Machine-learning estimates, not calculations

| formula | space group | system | functional | remark | result |
|---|---|---|---|---|---|
| GaSb | - | vacancy-mediated Si diffusion on the Ga sublattice, 2- charge state | estimated r2SCAN | - | migration barrier 1.84 eV |
| HfSiO4 | I41/amd | Mg on Hf's site next to N on O's site | ML-estimated HSE06 | - | binding energy (positive if they attract) (Mg_Hf(-2) + N_O(-1) → Mg_Hf–N_O(-3)) -1.11 eV |
| zinc-blende GaAs | F-43m | P on As's site next to a vacancy of As | estimated HSE06 | - | binding energy (positive if they attract) (P_As(0) + v_As(-1) → P_As–v_As(-1)) 0.17 eV |
| diamond cubic Si | Fd-3m | Ag on Si's site next to interstitial Si | estimated HSE06 | - | binding energy (positive if they attract) (Ag_Si(-1) + Si_i(0) → Ag_Si–Si_i(-1)) 2.84 eV |
| 2H-WSe2 | - | As on the W site complexed with Mo on the W site | ML-predicted HSE06 | - | binding energy (positive if they attract) (As_W(0) + Mo_W(0) → As_W–Mo_W(0)) -0.12 eV |
| AlN | - | Mg on the Al site complexed with a N self-interstitial | estimated HSE06 | - | binding energy (positive if they attract) (Mg_Al(0) + N_i(+2) → Mg_Al–N_i(+2)) 1.78 eV |
| tungstenite (WS2) | P63/mmc, #194 | K on the W site complexed with P on the S site | ML-estimated HSE06 | shallow levels aren't counted | transition level above valence band (0/-1) 0.71 eV |
| 4H-SiC | - | In on the Si site complexed with interstitial Cu | ML-predicted HSE06 | - | binding energy (positive if they attract) (In_Si(-1) + Cu_i(+1) → In_Si–Cu_i(0)) 0.75 eV |
| monoclinic HfO2 | P21/c | W on Hf's site next to interstitial Cr | surrogate HSE06 | - | binding energy (positive if they attract) (W_Hf(-1) + Cr_i(-2) → W_Hf–Cr_i(-3)) 0.91 eV |
| hexagonal La2O3 | - | Hf on the La site complexed with interstitial Cu | ML-predicted HSE06 | - | binding energy (positive if they attract) (Hf_La(+1) + Cu_i(+1) → Hf_La–Cu_i(+2)) 0.38 eV |
| rhombohedral LaAlO3 | - | Be hopping between interstitial positions, 2+ charge state | ML-estimated HSE06 | - | migration barrier 1.32 eV |
| monoclinic ZrO2 | P21/c, #14 | Sr on the Zr site complexed with Ta on the Zr site | estimated HSE06 | shallow levels aren't counted | transition level above valence band (+1/-1) 1.09 eV |
| rutile TiO2 | - | Ta hopping between interstitial positions, 2+ charge state | estimated r2SCAN | - | migration barrier 2 eV |
| MgO | - | Be on the Mg site complexed with interstitial H | ML-estimated HSE06 | - | binding energy (positive if they attract) (Fermi level at the conduction band's bottom) 1.35 eV |
| cubic BAs | - | N on the As site complexed with a B self-interstitial | ML-HSE06 | shallow levels aren't counted | transition level above valence band (+1/0) 0.48 eV |
| orthorhombic Si2N2O | - | Ru hopping between interstitial positions, 3+ charge state | estimated HSE06 | - | migration barrier 0.95 eV |
| h-BN | - | O on the N site complexed with Sb on the B site | estimated HSE06 | - | binding energy (positive if they attract) (between neutral defects) 3.32 eV |
| ZrSiO4 | I41/amd | As on O's site next to interstitial Cu | ML-predicted HSE06 | shallow levels aren't counted | transition level above valence band (+5/+4) 0.94 eV |
| AlAs | - | vacancy-mediated F diffusion on the As sublattice, 1- charge state | ML-estimated HSE06 | - | migration barrier 2.55 eV |
| rutile SnO2 | P42/mnm, #136 | C on the O site complexed with Zn on the Sn site | ML-predicted HSE06 | shallow levels aren't counted | transition level above valence band (+2/0) 2.48 eV |
| GaN | - | F on the N site complexed with Mo on the Ga site | ML-HSE06 | - | binding energy (positive if they attract) (F_N(+2) + Mo_Ga(+1) → F_N–Mo_Ga(+3)) -0.87 eV |
| rock-salt TaC | - | vacancy-mediated Ga diffusion on the C sublattice | ML-r2SCAN | - | migration barrier 4.47 eV |
| C | Fd-3m | Ag migration by the interstitial mechanism, diamond-cubic, charge +1 | estimated r2SCAN | - | migration barrier 3.93 eV |
| β-Ga2O3 | C2/m, #12 | Al on the Ga site complexed with Re on the Ga site | estimated HSE06 | - | binding energy (positive if they attract) (between neutral defects) -0.02 eV |